Learned estimates of DFT results for known or invented materials.

[ML-r2SCAN+rVV10] RuAl(110) on Ta2O5(100) (B-type pentoxide structure) (remark: this method failed a lab check): work of separation (WoS) = 1.32 J/m²